Machine-learning estimates, not calculations

1. hexagonal MgB₂ (0001)/orthorhombic TiGe₂ (111) interface: estimated r2SCAN+rVV10 interfacial work of separation 2.97 J/m^2
2. P63/mmc Zr2InN(10-10) on I41/a CaZnF4(112): estimated r2SCAN+rVV10 (remark: this method failed a lab check: work of separation) interfacial work of separation 1.12 J/m^2
3. orthorhombic TiSi (110)/cubic Laves phase ZrW₂ (100) interface: estimated r2SCAN+rVV10 interfacial work of separation 4.24 J/m^2
4. rhombohedral perovskite LaCuO₃ (11-20)/cubic Ir (110) interface: estimated r2SCAN+rVV10 interfacial work of separation 3.09 J/m^2
5. hexagonal Sr (0001)/hexagonal Hf₃Al₃C₅ (0001) interface: estimated r2SCAN+rVV10 interfacial work of separation 1.58 J/m^2
6. tetragonal InBi (001)/hexagonal YCu₅ (10-10) interface: estimated r2SCAN+rVV10 interfacial work of separation 1.49 J/m^2
7. bcc Cs (110)/CsCl-type YAg (111) interface: estimated r2SCAN+rVV10 interfacial work of separation 0.76 J/m^2
8. F-43m YPtSb(110) on P-4m2 CdZnTe2(100) [zincblende (110)]: estimated r2SCAN+rVV10 interfacial work of separation 1.31 J/m^2
9. trigonal HfTe₂ (0001)/hexagonal WB₂ (0001) interface: estimated r2SCAN+rVV10 interfacial work of separation 1.45 J/m^2
10. Pm-3m CoAl(100) on Fm-3m YPo(100): estimated r2SCAN+rVV10 interfacial work of separation 2.97 J/m^2
11. cubic Laves phase ZrW₂ (100)/cubic Cu₃Au (100) interface: estimated r2SCAN+rVV10 interfacial work of separation 4.45 J/m^2
12. CuAu-type NbIr (101)/trigonal SnS₂ (0001) interface: estimated r2SCAN+rVV10 (remark: this method failed a lab check: work of separation) interfacial work of separation 2.51 J/m^2
13. R-3c Ga2O3(01-12) on R-3m GeSb2Te4(0001): estimated r2SCAN+rVV10 interfacial work of separation 0.4 J/m^2
14. P-62m Pd2Si(0001) on P-3m1 TiSe2(0001): estimated r2SCAN+rVV10 interfacial work of separation 1.04 J/m^2
15. CsCl-type YAg (110)/rhombohedral YOF (01-12) interface: estimated r2SCAN+rVV10 (remark: this method failed a lab check: work of separation) interfacial work of separation 1.18 J/m^2
16. antifluorite Ir₂P (100)/C11b TaNi₂ (110) interface: estimated r2SCAN+rVV10 interfacial work of separation 5.62 J/m^2
17. CdF₂ (111)/TiN (001) interface: estimated r2SCAN+rVV10 (remark: this method failed a lab check: a work of adhesion's change between two substrates) interfacial work of separation 1.13 J/m^2
18. tetragonal TiAl₃ (001)/cubic Nb₃Ge (110) interface: estimated r2SCAN+rVV10 interfacial work of separation 4.03 J/m^2
19. trigonal SnS₂ (0001)/rhombohedral B₆As (01-12) interface: estimated r2SCAN+rVV10 interfacial work of separation 1.44 J/m^2
20. delafossite PtCoO₂ (01-12)/α-Th (110) interface: estimated r2SCAN+rVV10 interfacial work of separation 3.5 J/m^2
21. cubic ScAl₃ (111)/hexagonal V₂AlC (0001) interface: estimated r2SCAN+rVV10 interfacial work of separation 4.53 J/m^2
22. P63/mmc Mo2GaC(0001) on Pnma PdSi(101): estimated r2SCAN+rVV10 interfacial work of separation 4.05 J/m^2
23. monoclinic Ni₃Sn₄ (100)/tetragonal TaRu (110) interface: estimated r2SCAN+rVV10 interfacial work of separation 3.36 J/m^2
24. cubic Li₂AgSb (100)/cubic SrTe (100) interface: estimated r2SCAN+rVV10 interfacial work of separation 0.88 J/m^2
25. rhombohedral Sb (0001)/cubic TiW (111) [bcc (111)] interface: estimated r2SCAN+rVV10 interfacial work of separation 3.08 J/m^2
26. Ru(0001) on MoSi2(110) (molybdenum disilicide structure): estimated r2SCAN+rVV10 (remark: this method has passed no lab check, and failed one on pairs that react) interfacial work of separation 4.84 J/m^2
27. R-3 Pd20Te7(11-20) on P6/mmm CoSn(20-21): estimated r2SCAN+rVV10 interfacial work of separation 2.39 J/m^2
28. monoclinic LaTaO₄ (100)/mullite-type Bi₂Al₄O₉ (010) interface: estimated r2SCAN+rVV10 interfacial work of separation 0.83 J/m^2
29. Al₂SiO₅ (101)/Fe (110) interface: estimated r2SCAN+rVV10 (remark: this method failed a lab check: a work of adhesion's change between two substrates) interfacial work of separation 1.22 J/m^2
30. P2/c ScTaO4(010) on Pnma BaI2(101): estimated r2SCAN+rVV10 interfacial work of separation 0.64 J/m^2
31. BaO (110)/Ca (111) interface: estimated r2SCAN+rVV10 (remark: this method failed a lab check: a work of adhesion's change between two substrates) interfacial work of separation 1.06 J/m^2
32. cubic CoGa (110)/cubic TlBr (110) interface: estimated r2SCAN+rVV10 (remark: this method failed a lab check: work of separation) interfacial work of separation 0.65 J/m^2